Estimated by a model fitted to DFT

Crystal; System; Theory; Result
3C-carborundum; N substitutional on C paired with a Sb substitutional on Si; surrogate HSE; binding energy Eb (energy released on pairing) for (N_C-Sb_Si)× formed from N_C• + Sb_Si• + 2 e⁻ 0.34 eV
polar orthorhombic hafnium(IV) oxide; diffusion of O-site N via O vacancies, +1 charge state; ML-r²SCAN; migration barrier 1.24 eV